monoclinic BaWO3F2 in P2_1 / ML-r²SCAN / ε(0) 14.6
monoclinic Lu4ZrO4F8 in C2/m / ML-r²SCAN / ε(0) 12.1